Estimated by a model fitted to DFT

film of hexagonal Hf5Si3 (0001) on trigonal La2O3 (0001) by ML-r2SCAN+rVV10 (remark: this method failed a lab check: work of separation) => work of separation 1.91 J/m²
film of CrSi2-type NbGe2 (10-10) on trigonal MgI2 (01-11) by ML-r2SCAN+rVV10 (remark: this method failed a lab check: work of separation) => work of separation 0.92 J/m²
film of CrSi2-type NbGe2 (10-10) on cubic Ge (110) by ML-r2SCAN+rVV10 (remark: this method failed a lab check: work of separation) => work of separation 2.11 J/m²
film of hexagonal Ti (10-11) on CaCu5-type ThIr5 (10-10) by ML-r2SCAN+rVV10 => work of separation 6.3 J/m²
Sb(0001) on TiN(001) (rock salt structure) by ML-r2SCAN+rVV10 (remark: this method has passed no lab check, and failed one on pairs that react) => work of separation 0.71 J/m²
P42/mnm CrO2(100) on Pm-3m Ti3AlC(100) by ML-r2SCAN+rVV10 => work of separation 3.91 J/m²
film of AlB2-type ThNi2 (10-10) on antifluorite K2S (110) by ML-r2SCAN+rVV10 (remark: this method failed a lab check: work of separation) => work of separation 1.14 J/m²
film of cubic BaNbO3 (100) on hexagonal TaB2 (10-12) by ML-r2SCAN+rVV10 => work of separation 2.76 J/m²
Pb(111) on Pd2Si(10−11) (Fe2P structure) by ML-r2SCAN+rVV10 (remark: this method has passed no lab check, and failed one on pairs that react) => work of separation 1.63 J/m²
film of oP10-CrB4 (100) on cubic TaIr3 (100) by ML-r2SCAN+rVV10 => work of separation 5.94 J/m²
Fm-3m YH2(111) on P21/c MoO2(10-1) by ML-r2SCAN+rVV10 => work of separation 2.49 J/m²
film of cubic CoSi2 (110) on cubic ScPt (110) by ML-r2SCAN+rVV10 => work of separation 2.96 J/m²
Pm-3m VRh3(100) on Pm-3m PdCu3(100) by ML-r2SCAN+rVV10 => work of separation 5.07 J/m²
Fm-3m Co2FeAl(110) on F-43m CdS(100) by ML-r2SCAN+rVV10 (remark: this method failed a lab check: work of separation) => work of separation 2.12 J/m²
P-3m1 SrZn2P2(10-11) on Fm-3m NaF(100) by ML-r2SCAN+rVV10 => work of separation 0.42 J/m²
film of rhombohedral PdCoO2 (01-12) on TiO2 (100) (P4_2/mnm) by ML-r2SCAN+rVV10 (remark: this method failed a lab check: work of separation) => work of separation 0.73 J/m²